The following values are all machine-learning estimates of the named functional's results, rather than calculations or measurements. Some random noise has been added.

In the case of the amorphous Al2O3/Si(001) interface with one Se atom in place of a host Si atom (remark: an idealized interface; a learned potential made the glass), the best-site segregation energy from ML-estimated r2SCAN is about -3.0 eV.
In the case of the interface between Nb(110) and NaCl(110) (rock salt structure) containing S at a dose of 3.0e14 cm^-2 (remark: not checked against measurements), the relaxed interfacial work of separation from ML-estimated r2SCAN is about 0.40 J/m2.
What does ML-estimated HSE06 give for the defect-pair binding energy of W at a site normally held by Ge adjacent to the F_Ge substitutional defect in Ge (remark: all defects neutral)? 2.3 eV.
For reference, the ML-estimated r2SCAN+rVV10 relaxed work of adhesion for a film of Sb(0001) on AlN(11-20) (wurtzite structure) with 5.6 S atoms per square nanometre at the interface (remark: this method failed its lab check) is 0.28 J/m2.
The ML-estimated HSE06 result for the neutral-pair binding energy (positive when the pair is more stable than its separate neutral parts) of LaAlO3 containing the Pt_i defect and the Cu interstitial as nearest neighbours is about 1.0 eV.
In ML-estimated HSE06, the defect-defect binding energy associated with a single Li interstitial and the Fe_Ge substitutional defect in adjacent positions in the SiGe (F-43m) lattice (remark: all defects neutral) is 1.6 eV.
